Approximate values from a learned model for real and hypothetical materials (not simulated directly)

- Bi2Se3 monolayer/Tl(0001) interface: ML-r²SCAN+rVV10 with HSE06 band edges (remark: this method failed a lab check) electron barrier -0.89 eV
- monolayer MoS2 on Pd(111): ML-r²SCAN+rVV10 with HSE06 band edges (remark: this method failed a lab check) electron barrier 0.93 eV
- α-In2Se3 monolayer (tetrahedral In down)/Fe(110) interface: ML-r²SCAN+rVV10 with HSE06 band edges (remark: this method failed a lab check) electron barrier 0.36 eV
- monolayer SnS on Td-MoTe2: ML-r²SCAN+rVV10 with HSE06 band edges (remark: this method failed a lab check) electron barrier 1.62 eV
- monolayer MoSSe (Se side down) on PtTe: ML-r²SCAN+rVV10 with HSE06 band edges (remark: this method failed a lab check) electron barrier 1.17 eV
- monolayer MoSi2N4 on Ir(110): ML-r²SCAN+rVV10 with HSE06 band edges (remark: this method failed a lab check) electron barrier 0.28 eV
- BiOCl monolayer/HfN(100) interface: ML-r²SCAN+rVV10 with HSE06 band edges (remark: this method failed a lab check) electron barrier -0.78 eV
- PtS2 monolayer/Sc(10-10) interface: ML-r²SCAN+rVV10 with HSE06 band edges (remark: this method failed a lab check) electron barrier 1.87 eV
- monolayer GeS on Ti2CCl2: ML-r²SCAN+rVV10 with HSE06 band edges (remark: this method failed a lab check) electron barrier 1.59 eV
- InSe monolayer/Ca2N interface: ML-r²SCAN+rVV10 with HSE06 band edges (remark: this method failed a lab check) electron barrier 0.37 eV
- BiOCl monolayer/Cr(110) interface: ML-r²SCAN+rVV10 with HSE06 band edges (remark: this method failed a lab check) electron barrier -0.29 eV
- monolayer MoSi2N4 on CoSi2(111): ML-r²SCAN+rVV10 with HSE06 band edges (remark: this method failed a lab check) electron barrier 1.29 eV
- GaSe monolayer/AuIn2(111) interface: ML-r²SCAN+rVV10 with HSE06 band edges (remark: this method failed a lab check) electron barrier 0.77 eV
- PtS2 monolayer/Fe(110) interface: ML-r²SCAN+rVV10 with HSE06 band edges (remark: this method failed a lab check) electron barrier 1.30 eV
- Bi2Se3 monolayer/Ga(010) interface: ML-r²SCAN+rVV10 with HSE06 band edges (remark: this method failed a lab check) electron barrier -0.79 eV
- monolayer HfSe2 on PtTe2: ML-r²SCAN+rVV10 with HSE06 band edges (remark: this method failed a lab check) electron barrier 0.22 eV
- α-In2Se3 monolayer (octahedral In down)/Au(111) interface: ML-r²SCAN+rVV10 with HSE06 band edges (remark: this method failed a lab check) electron barrier -0.43 eV
- MoSi2N4 monolayer/Bi(0001) interface: ML-r²SCAN+rVV10 with HSE06 band edges (remark: this method failed a lab check) electron barrier 0.30 eV
- monolayer phosphorene on Ir(110): ML-r²SCAN+rVV10 with HSE06 band edges (remark: this method failed a lab check) electron barrier 0.52 eV
- arsenene monolayer/HfSiS interface: ML-r²SCAN+rVV10 with HSE06 band edges (remark: this method failed a lab check) electron barrier 1.19 eV
- WSSe monolayer (S side down)/ZrC(100) interface: ML-r²SCAN+rVV10 with HSE06 band edges (remark: this method failed a lab check) electron barrier 0.20 eV
- HfSe2 monolayer/NbSe2 interface: ML-r²SCAN+rVV10 with HSE06 band edges (remark: this method failed a lab check) electron barrier 0.88 eV
- HfSe2 monolayer/Al(100) interface: ML-r²SCAN+rVV10 with HSE06 band edges (remark: this method failed a lab check) electron barrier 0.26 eV
- MoS2 monolayer/Cu(100) interface: ML-r²SCAN+rVV10 with HSE06 band edges (remark: this method failed a lab check) electron barrier 0.57 eV